## tetragonal Sc₂AgGe₂ (P4/mbm)
ML-r2SCAN results
interband imaginary permittivity ε″ at 2 eV: 16.2

## Ca3Fe5Ge3Pd5 (Cmcm)
ML-r2SCAN results
interband imaginary permittivity ε″ at 2 eV: 17.5

## monoclinic FeNb₂S₆ (C2/m)
ML-r2SCAN+rVV10 results
interband imaginary permittivity ε″ at 2 eV: 7.5

## Sc12Zn3Ni5Ge2C6 (P-6m2)
ML-r2SCAN results
interband imaginary permittivity ε″ at 2 eV: 16.9